Rough figures, taken from calculations and perturbed at random

Compound & Symmetry & Case & Method & Remark & Result \\
\hline
ZnSe & F-43m & N migration by the vacancy mechanism, zinc-blende, on Se's site, paired with a vacancy of Se, charge +1 & approximate r2SCAN & - & migration energy (in all three dimensions) 2.97 eV \\
4H-SiC & - & nearest-neighbor pair of interstitial fluorine and a silicon atom occupying a carbon site & approximate HSE06 & - & neutral complex dissociation energy 1.57 eV \\
β-Ga2O3 & - & first-neighbour pair formed by Li on the Ga sublattice and the H_i defect & approximate HSE06 & - & transition level above valence band (0/-1) 1.19 eV \\
monoclinic ZrO2 & - & Ga_Zr substitution paired with N replacing an O atom & approximate HSE06 & - & +3/+2 thermodynamic level (from VBM) 1.37 eV \\
ferroelectric orthorhombic HfO2 & - & complex of Zr substituting for Hf and interstitial O & approximate HSE06 & - & reaction energy gain for Zr_Hf(0) + O_i(-2) → Zr_Hf–O_i(-2) 0.13 eV \\
bulk 2H-MoS2 & - & Nb_Mo substitution paired with interstitial H & approximate HSE06 & at or just beyond a band edge in HSE06 & position of the 0/-1 level above the VBM 1.66 eV \\
cubic CaF2 & - & V_F defect paired with the Y_Ca substitutional defect at nearest-neighbour distance & approximate HSE06 & - & binding energy (positive if they attract) (between neutral defects) 1.2 eV \\
α-quartz SiO2 & - & C on Si's site next to Mg on Si's site & approximate HSE06 & the host may rearrange around C_Si–Mg_Si(+1); C_Si–Mg_Si can rearrange into a lower defect & transition level for +1/0 relative to the VBM 1.3 eV \\
wurtzite GaN & P63mc & vacancy of N next to interstitial H & approximate HSE06 & - & binding energy (positive if they attract) (Fermi level at the conduction band's bottom) 1.46 eV \\
Al2O3 & - & vacancy-assisted La on Al sites (with V_Al) [-3], corundum & approximate r2SCAN & The lowest form has the vacancy as far from the guest as the definition allows, so they may repel, and be kept together only by the definition & kinetic barrier to long-range diffusion (in all three dimensions) 2.78 eV \\
Sc2O3 & Ia-3 & Ca migration by the vacancy mechanism, bixbyite, on Sc's site, paired with a vacancy of Sc, charge -4 & approximate r2SCAN & The guest and the vacancy have formal charges of one sign, so they may repel, and be kept together only by the definition & kinetic barrier to long-range diffusion (in all three dimensions) 2.35 eV \\
wurtzite ZnO & P63mc & 1NN complex of the Zn interstitial with N substituting for O & approximate HSE06 & - & stabilization energy of the pair in N_O(-1) + Zn_i(+2) → N_O–Zn_i(+1) 1.32 eV \\